Formula, Symmetry, Functional, Remark, Estimated band-gap energy [eV]
Mg2PrRuO6, "C2/m, No. 12", ML-HSE06, 4f levels left out, 2.5
Ba2Nb3Ag3MoO14, "Pmm2, No. 25", ML-HSE06, -, 2.5
AuGeNbO5, Cm, ML-evGW0, -, 2.7
K2TcH9, "P-62m, No. 189", ML-HSE06, -, 6.0
Co5FeSe12, "C2/m, No. 12", ML-HSE06, -, 0.0
C12H16Nb2O6S2, "P21/c, No. 14", ML-HSE06, -, 3.1
Cs4Bi2O5, "Cmcm, No. 63", ML-HSE06, -, 3.6
Eu2Te3O12, "C2/c, No. 15", ML-HSE06, -, 3.2
zircon-type erbium vanadate, -, ML-HSE06, 4f levels left out, 4.5
La6O2SN3, C2/m, ML-HSE06, -, 0.0
Sr3Fe3NbTi2O14, "P321, No. 150", ML-HSE06, -, 4.0
TeSO4, Cc, ML-HSE06, -, 4.3
Na4CeIn2AsO8, P-3m1, ML-HSE06, -, 1.1
Mn3In8Ga4Se21, Cm, ML-HSE06, -, 1.3
Mg3As8S9, Cmc21, ML-G0W0 with spin-orbit coupling, -, 2.6
Na3Ca3Mg3GaCo6O21, "P-1, No. 2", ML-HSE06, -, 2.3